ML estimates for possibly hypothetical materials.

crystal, symmetry, theory, transverse wave speed c_T [km/s]
MgNiP2, P63/mmc, ML-DFT (r2SCAN), 3.35
YAg3, #221, ML-DFT (r2SCAN), 1.68